Estimates, from a fitted model

# ML-estimated Debye θ [K]; ML-estimated formation enthalpy [eV/atom]
Nb₇Co₃B₈ (P6/mmm) = 690 -0.71
YIr₄B₄ = 310 -0.54
V₃Sn₂ = 340 -0.18
InBaAs₃ (I4mm) = 220 -0.68
Li₂Mn₄N = 460 -0.33
La₂Cd₃Ir₃O₁₁ = 330 -1.8
Mn₄LaSb₁₂ = 260 -0.28
SrPd(SeO₃)₂ = 250 -1.5